Machine-learning estimates for known or invented materials (not calculations)

At the ML-HSE06 level, CsK9CaH6Br6 in Cm shows a high-frequency dielectric constant of 2.6.
According to ML-HSE06 + spin-orbit coupling, the junction between In0.1875Ga0.8125As0.25Sb0.75 and Hg0.0625Cd0.3125Mg0.625S, pseudomorphic on GaSb(001) (remark: this method failed a lab check) has a ΔE_c (Hg0.0625Cd0.3125Mg0.625S relative to In0.1875Ga0.8125As0.25Sb0.75) of 0.2 eV.